Estimates, from a fitted model

ML-estimated band gap [eV]
Ba$_{0.24}$Ca$_{5.76}$SeS$_5$, 4.1
tetragonal AgAlHg$_2$Se$_4$ [I$\bar{4}$2m], 0.9
H$_{15}$I$_7$N$_6$Ta$_2$, 2.0
MnCdTe$_{1.8}$Se$_{0.2}$, 2.0
AgAsF$_2$Se$_6$, 1.9
Mn$_4$N$_{12}$STa$_6$, 1.6
TiCo$_{0.3}$Ni$_{0.7}$O$_3$, 2.3
Sr3F3BiSe3, 1.4